Properties predicted by machine learning for real and hypothetical materials (not first-principles results).

- Mn8Te7Se (Pm-3m): ML-r²SCAN+rVV10 ΔEf -0.5 eV/atom
- cubic ZnS(110)/rhombohedral Fe2O3(01-12) interface: ML-r²SCAN+rVV10 with HSE06 band edges valence band lineup (ZnS measured from Fe2O3) 0.8 eV
- In0.1875Ga0.8125As0.5625P0.4375/In0.75Ga0.25As0.3125P0.6875 on InP(001): ML-HSE06 + spin-orbit coupling (remark: this method failed a lab check) valence band lineup (In0.1875Ga0.8125As0.5625P0.4375 measured from In0.75Ga0.25As0.3125P0.6875) 0.3 eV
- β-Al0.75In0.25GaO3/β-Al0.5In0.25Ga1.25O3 heterojunction (substrate: β-Ga2O3(010)): an ML model of a dielectric-dependent hybrid + spin-orbit coupling (remark: this method failed a lab check) valence band lineup (β-Al0.75In0.25GaO3 measured from β-Al0.5In0.25Ga1.25O3) -0.1 eV
- C16H10S2 (P-1): ML-r2SCAN compression modulus 10 GPa
- Na6WO6 (R-3), (0001) surface: ML-r2SCAN E_vac − E_VBM 3.3 eV
- Sr4Nb2O9 (P63/m), Al-on-Nb substitution: ML-HSE06 (remark: further charges may be stable) E(+/0) - E_VBM 1.2 eV
- KRbAs2O6 (C2/c), Rb vacancy, at the chemical potential limit most favorable to the defect: ML-r²SCAN with HSE06 band edges (remark: further charges may be stable) formation energy for EF in the middle of the band gap 1.1 eV